These calculated values have been blurred a little, so none is exact

wurtzite AlN, Y_Al-H_i complex
functional: approximate HSE06
binding energy for all-neutral constituents: 0.4 eV

4H-SiC, Ga on Si's site next to P on Si's site
functional: approximate HSE06
binding energy when E_F lies at the conduction band's bottom: 0.56 eV

zinc-blende ZnS, interstitial O atom [-2]
functional: approximate HSE06
migration barrier (in all three dimensions): 1.99 eV

c-Si, 1NN complex of one N atom in an interstitial position with C at a site normally held by Si
functional: approximate HSE06
CBM-referenced depth of ε(+1/0): 0.62 eV

bixbyite In2O3, interstitial Au atoms [+1]
functional: approximate r2SCAN
long-range migration barrier (in all three dimensions): 0.58 eV

HfZrO4 [Pc], F on O's site next to Si on Hf's site, an ordered alloy
functional: approximate HSE06
remark: some electrons of F_O–Si_Hf(-2) may be the host's own; some electrons of F_O–Si_Hf(-3) may be the host's own
charge transition level (-2/-3) below the conduction band minimum: 0.37 eV

monoclinic ZrO2 [P21/c], strontium atom occupying a zirconium site
functional: approximate HSE06
remark: the host may rearrange around Sr_Zr(0)
ε(0/-2) referenced to the valence band edge: 1.09 eV

monoclinic HfO2 [P21/c], Ta_Hf-Y_Hf pair
functional: approximate HSE06
depth of the -1/-2 level below the CBM: 0.38 eV

alpha-Al2O3, nearest-neighbor pair of zinc in place of one aluminum atom and silicon replacing an aluminum atom
functional: approximate HSE06
binding energy of the neutral pair: 7.01 eV

BN [F-43m], C_B-Si_B complex
functional: approximate HSE06
complex binding energy, C_B(-1) + Si_B(+1) → C_B–Si_B(0): 1.3 eV

germanium, Ni atom at an interstitial site with charge 0
functional: approximate HSE06
migration barrier (in all three dimensions): 0.12 eV

α-SnO [P4/nmm], K on Sn's site next to a vacancy of Sn
functional: approximate HSE06
remark: the host may rearrange around K_Sn–v_Sn(-1); at or just beyond a band edge in HSE06
-1/-3 level, VBM-referenced: 0.33 eV

zinc-blende GaAs, Se on the As sublattice as a nearest neighbour of a vacant As site
functional: approximate HSE06
remark: Se_As–v_As(-2) can rearrange into a lower defect; Se_As–v_As can rearrange into a lower defect; v_As can rearrange into a lower defect
defect-pair binding energy for Se_As(+1) + v_As(-1) + 2 e⁻ → Se_As–v_As(-2): 0.6 eV

diamond, As_C-H_i complex
functional: approximate HSE06
binding energy (positive if they attract) (As_C(+1) + H_i(-1) → As_C–H_i(0)): 1.06 eV

α-quartz SiO2, As on Si's site next to Ga on Si's site
functional: approximate HSE06
binding energy of the -2 complex: -0.51 eV

cubic ZnTe, N at a site normally held by Te in the first coordination shell of a single Te vacancy
functional: approximate HSE06
remark: N_Te–v_Te can rearrange into a lower defect; v_Te can rearrange into a lower defect
binding energy associated with N_Te(-1) + v_Te(+2) → N_Te–v_Te(+1): 0.88 eV